Estimates only: a machine-learned model predicted what each named method would give, and no value below is a calculation or measurement. Some random noise has been added.

According to surrogate HSE06, the binding energy (positive if they attract) (between neutral defects) for a rhenium–cadmium defect pair (ReGe–CdGe) in zinc-blende Si0.5Ge0.5 (F-43m, #216, ordered alloy) equals 0.5 eV.
The complex binding energy for neutral pair from neutral constituents (positive if bound) obtained with surrogate HSE06 for a pair made of a boron-for-zirconium substitution and a vanadium interstitial defect in baddeleyite (zirconium dioxide) is 5.8 eV.
For F on O's site next to P on Si's site in Si2N2O (Cmc21), surrogate HSE06 gives the association energy for neutral defects (positive if bound) as 1.3 eV.
Note on a substitutional S atom adjacent to a S interstitial defect in Ge: binding energy (positive if they attract) (between neutral defects) with surrogate HSE06 is 1.1 eV.
Turning to the complex formed by an In substitutional on Si and W in an interstitial position (In_Si–W_i) in zinc-blende SiGe (F-43m, No. 216, ordered alloy structure), the surrogate HSE06 binding energy (positive if they attract) (between neutral defects) amounts to about 1.2 eV.
Estimated dopant segregation energy (positive if the dopant prefers the semiconductor interior to every interface site) for an interstitial cobalt atom at the TaCr₂/Si(111) interface (remark: an idealized interface) (surrogate r2SCAN): -2.4 eV.
